ML-r2SCAN+rVV10, quasi-harmonic to first order gives KCe3S6 [R3] a r2SCAN-calculated average linear thermal expansivity at T = 300 K of 11.7 ×10⁻⁶ K⁻¹.